Surrogate-model predictions

[ML-predicted HSE06] β-Ga2O3, nearest-neighbor pair of interstitial potassium and a sulfur atom occupying an oxygen site: binding energy (Fermi level at the conduction band's bottom) = 0.02 eV
[surrogate HSE06] monoclinic ZrO2 (P21/c), As on O's site next to Se on O's site (remark: shallow levels aren't counted): +3/+2 thermodynamic level below the CBM = 2.97 eV
[surrogate HSE06] wurtzite GaN, extra, interstitial N atom beside a missing Ga atom: reaction energy gain for v_Ga(-1) + N_i(+1) → v_Ga–N_i(0) = 4.23 eV
[ML-predicted HSE06] crystalline InGaZnO4, with Ga and Zn ordered in rows, Ta on Ga's site next to interstitial Cr: binding energy (positive if they attract) (Ta_Ga(+2) + Cr_i(+1) → Ta_Ga–Cr_i(+3)) = -0.59 eV
[ML-estimated HSE06] anatase TiO2, vacancy on the O site beside Ge in place of one Ti atom: energy lowering upon pairing, Ge_Ti(0) + v_O(+2) → Ge_Ti–v_O(+2) = 0.21 eV
[ML-estimated r2SCAN] TiSi2 (Fddd), Ru_Si–V_Si pair, C54: migration enthalpy = 1.46 eV
[ML-predicted HSE06] c-BN, complex of a P_N substitution and P on the N site: binding energy (positive if they attract) (Fermi level at the conduction band's bottom) = -0.32 eV
[ML-predicted HSE06] fluorite CeO2, Ge in place of one Ce atom beside C replacing an O atom: complex binding energy with E_F at mid-gap = 1.99 eV
[ML-HSE06] zinc-blende GaAs (F-43m), one Mn atom in place of a host Ga atom directly beside La on the Ga sublattice: binding energy (Fermi level at the valence band's top) = 0.19 eV
[ML-predicted HSE06] 4H-SiC, Al on Si's site next to Mg on C's site (remark: shallow levels aren't counted): transition level above valence band (+3/+2) = 0.01 eV
[ML-HSE06] hexagonal La2O3 (P-3m1), single Ti atom replacing La with Ge on the La sublattice as its nearest neighbour (remark: shallow levels aren't counted): transition level above valence band (-1/-3) = 4.44 eV
[ML-predicted HSE06] rutile GeO2 (P42/mnm), complex of aluminum at a germanium site and an extra, interstitial chromium atom: pair binding energy for a Fermi level at the valence band's top = 1.35 eV
[ML-HSE06] β-Si3N4 (P63/m), Al substituting for Si beside Ag at a Si site (remark: shallow levels aren't counted): transition level above valence band (-3/-4) = 3.74 eV
[ML-estimated HSE06] diamond, Be_C-Se_C pair: binding energy (attraction positive) for Be_C(-2) + Se_C(+2) → Be_C–Se_C(0) = 5.42 eV
[surrogate HSE06] diamond cubic Si (Fd-3m), nearest-neighbour configuration of Fe at an interstitial site and an extra Cr atom between lattice sites: stabilization energy of the pair in Cr_i(+1) + Fe_i(+1) → Cr_i–Fe_i(+2) = 0.14 eV
[surrogate HSE06] ZB InP, first-neighbour pair formed by the Cd-on-In substitution and the Co interstitial: binding energy (positive if they attract) (Fermi level at the conduction band's bottom) = 0.49 eV
[ML-r2SCAN] HfO2 (P21/c), Ni migration by the interstitial mechanism, monoclinic, charge +3: migration barrier = 3.57 eV
[ML-predicted r2SCAN] bcc Mo, Mo-site Se with an adjacent Mo vacancy: migration barrier = 1.58 eV
[ML-estimated HSE06] α-quartz SiO2, Ca on Si's site next to interstitial K: binding energy for E_F pinned at the valence band's top = 0.12 eV
[estimated HSE06] HfZrO4 (Pc), extra Li atom between lattice sites and B substituting for Zr side by side, an ordered alloy: E_B (neutral) = 5.43 eV
[ML-predicted HSE06] zinc-blende CdTe (F-43m), aluminum substituting for cadmium next to yttrium substituting for cadmium: binding energy (positive if they attract) (Al_Cd(+1) + Y_Cd(+1) → Al_Cd–Y_Cd(+2)) = -0.22 eV
[ML-HSE06] θ-Al2O3, K on Al's site next to interstitial H (remark: shallow levels aren't counted): ε(+2/+1) measured down from the conduction band edge = 6.47 eV
[estimated HSE06] zircon, ZrSiO4, La on Si's site next to a vacancy of Si (remark: shallow levels aren't counted): E_C − ε(-3/-5) = 2.97 eV
[estimated r2SCAN] zinc-blende ZnTe, interstitial Zr atom with charge +1: diffusion barrier = 1.65 eV